Rough figures, taken from calculations and perturbed at random.

Using approximate r²SCAN with hybrid band edges, we find that the conduction band offset (Sc1O1.29N0.14 minus Si) for amorphous Sc1O1.29N0.14 on Si (remark: a learned potential made the glass; this method failed its lab check) is about 1.6 eV.
Question: For Fe in place of Al or Ga at the interface of AlAs on GaAs(001) (1.56×10¹⁴ per cm²), what is the change in the band offsets of AlAs relative to GaAs in approximate r²SCAN? Answer: 0.05 eV.
Based on approximate r²SCAN, the complex binding energy (energy released on pairing) for (C_O–Si_Hf)^{+4} formed from C_O^{+4} + Si_Hf^{0} for O-site C complexed with Hf-site Si (C_O–Si_Hf) in baddeleyite-type hafnia is estimated at 3.09 eV.
At the approximate r²SCAN with HSE06 band edges level, the n-type SBH for Ir on CdSe(0001) (remark: this method failed a lab check: a barrier's change between two contacts on one III–V crystal; this method failed a lab check: a barrier's change between two nitrides or other such compounds on Si or Ge) is 0.2 eV.
With approximate HSE, the trap level E_t − E_v (-4/-2) for a vacancy of O next to a vacancy of O in alpha-Al2O3 (R-3c) (remark: v_O–v_O(-4) may not be converged; the host may rearrange around v_O–v_O(-4)) is 8.28 eV.
When Al0.75Ga0.25As/In0.5Ga0.5P on GaAs(001) is treated with approximate HSE06+SOC, the CBO (In0.5Ga0.5P relative to Al0.75Ga0.25As) is about -0.13 eV.
For ML PtS2 on a Pt(100) electrode, the unrelaxed work of adhesion expected from approximate r²SCAN+rVV10 is 2.11 J/m².
For Ni-vacancy-assisted migration of Ni-site Mo in nickel disilicide (NiSi2) (Fm-3m, fluorite-type) (remark: In r2SCAN the search met a form with two or more host atoms on other elements' sites, 2.7 eV under the path's top; The r2SCAN search in 96 sites also met a path whose top is at only about 2.5 eV), we find the approximate r²SCAN maximum E_saddle among steps that move the dopant to be about 3.36 eV.
Within approximate r²SCAN+rVV10 with HSE06 band edges, the CBO (PtS2 relative to ZrNBr) for monolayer PtS2 stacked on monolayer ZrNBr comes to about 0.10 eV.
At the approximate r²SCAN level, the energy of segregation from the silicon interior to the interface for an interfacial Al_Ge or Al_Si defect in the Ge/Si(001) heterostructure (1.69 x 10^14 cm^-2) is about -0.70 eV.
The entry for the a-GaNdO3/Si heterojunction (remark: a learned potential made the glass; this method failed its lab check; 4f levels left out) records the approximate r²SCAN with hybrid band edges valence band offset (barrier for holes from Si into GaNdO3) as about 2.8 eV.
Next is interstitial fluorine at the interface of Si0.5Ge0.5 grown on (110)-oriented silicon (1.19 x 10^14 cm^-2) (remark: the alloy is an ordered stand-in), where approximate r²SCAN puts the energy of segregation from the silicon interior to the interface at about 0.0 eV.
We report the approximate HSE06+SOC CBO (In0.9375Ga0.0625As0.8125Sb0.1875 relative to In0.6875Al0.3125As0.75Sb0.25) for In0.6875Al0.3125As0.75Sb0.25/In0.9375Ga0.0625As0.8125Sb0.1875 on GaSb(001) as about -0.44 eV.
For reference, the approximate HSE E_mig for 3D diffusion for interstitial Ar (Ar_i) diffusion in zinc sulphide (ZnS) (F-43m, zinc-blende, net charge 0) (remark: The lowest form's or the saddle's largest moves, in the smaller cell and then in HSE06, add up to over 0.8 Å, so HSE06's value is less sure) is about 0.2 eV.
In approximate r²SCAN, the free energy of grain boundary segregation associated with the Mo(Al) alloy at 650 K is -0.4 eV.
